Neural-network predictions for materials that may not exist.

We ran ML-r2SCAN on Y4SiTe3 in No. 63 and found that its predicted bandgap is 0.00 eV. We ran ML-r2SCAN on c-BN(001) contacted by Rh2P and found that its interfacial energy is 4.62 J/m2. We ran ML-r2SCAN on KCuUS3 in No. 63 (evaluated at temperature T = 300 K) and found that its isotopically pure κph is 2.44 W m⁻¹ K⁻¹. We ran ML-r2SCAN+rVV10 with HSE06 band edges on Co(0001) deposited on ZrSiO4(101) (zircon type) and found that its n-type SBH is 2.98 eV.